* Sr₂AlSn₆ in Immm: ML-r2SCAN Drude plasma energy ħΩ_p 4.08 eV
* Ta₃Al₂Sn₃Pd₃ in P4̄2m, neutral tin vacancy, tin-rich environment: ML-r2SCAN defect formation enthalpy ΔHf 3.22 eV
* LiZn (111) contact to GaAs (100): ML-r2SCAN+rVV10 with HSE06 band edges (remark: this method failed a lab check) n-type barrier height 0.75 eV
* Rb2CoF6 in P-3m1, (01-11) surface, from the bulk band edges: ML-HSE06 ionization potential (IP) 9.87 eV
* Ni₇Ga₂O₁₀ in P2₁/m: ML-r2SCAN shear modulus 98 GPa
* Ra₄ZrO₆ in R3̄c: ML-r2SCAN isotope-pure κph at T = 300 K, averaged over directions (BTE, r2SCAN) 1.66 W m-1 K-1
* TiSe₂/1L-ZrSe₃ contact: ML-r2SCAN+rVV10 with HSE06 band edges (remark: this method failed a lab check) n-type barrier height 0.81 eV
* Al0.0625Ga0.9375N/ZnO on GaN(10−10): ML-HSE06+SOC (remark: this method failed a lab check) barrier height for electrons going from Al₀.₀₆₂₅Ga₀.₉₃₇₅N to ZnO -0.43 eV
* melt-quenched amorphous Se-Ge-As-Te (13 at.% Ge, 10 at.% As and 10 at.% Te, balance Se): ML-r2SCAN with HSE06's shift (remark: a learned potential made the glass; this method failed a lab check) estimated Tauc band gap 1.45 eV
* Rb3Au4 in Cmcm: ML-r2SCAN B0 25.5 GPa
* Lu₂Cu₃SnW₂ in Cmm2: ML-r2SCAN shear modulus 62 GPa
* thiospinel NiRh₂S₄: ML-r2SCAN estimated energy gap 0.00 eV
* Zr in P6₃/mmc, Mn at infinite dilution: ML-r2SCAN solution energy referenced to the solute's elemental chemical potential 0.36 eV
* Gd₄C₃O₁₂ in P3̄m1: ML-DD-r2SCANH with spin-orbit coupling estimated energy gap 7.88 eV
* Co₃Ni₅Bi₄S₁₄ in C2/m: ML-r2SCAN+rVV10 estimated energy gap 0.00 eV
* K₂SiSe₃ in P2₁/c: ML-r2SCAN shear modulus 7.8 GPa
* Mg₃AgO₄(100) surface in Pm3̄m: ML-RPBE DFT-RPBE adsorption energy E_ads of H -0.87 eV
* a-Hf₂Pr₂O₇ on top of 1L-MoTe₂: ML-r2SCAN with hybrid band edges (remark: a learned potential made the glass; this method failed a lab check; 4f levels left out) barrier height for electrons going from MoTe₂ to Hf₂Pr₂O₇ 2.73 eV
* Al2S in Cmc21: ML-r2SCAN estimated energy gap 0.00 eV
* BiIn₂O₃F₃ in P1̄, indium vacancy, at the allowed chemical potentials that minimize its formation energy: ML-r2SCAN with HSE06 band edges (remark: further charges may be stable) formation energy for EF in the middle of the band gap 3.51 eV
* β-Al1.25In0.25Ga0.5O3/β-Al0.75In0.5Ga0.75O3 on β-Ga2O3(001): an ML model of a dielectric-dependent hybrid+SOC (remark: this method failed a lab check) barrier height for holes going from β-Al₁.₂₅In₀.₂₅Ga₀.₅O₃ to β-Al₀.₇₅In₀.₅Ga₀.₇₅O₃ -0.34 eV
* Sr₉Ni₃O₁₄(011) surface in Pmmm: ML-r2SCAN E_vac − EF 3.66 eV
* AlN in P6₃mc, carbon-on-nitrogen substitution: ML-r2SCAN with HSE06 band edges (remark: further charges may be stable) charge-state transition level (1+/0) referenced to the VBM 0.87 eV
* F-43m ZnSe(110) on P42/mnm SnO2(101): ML-r2SCAN+rVV10 with HSE06 band edges barrier height for holes going from ZnSe to SnO₂ 2.10 eV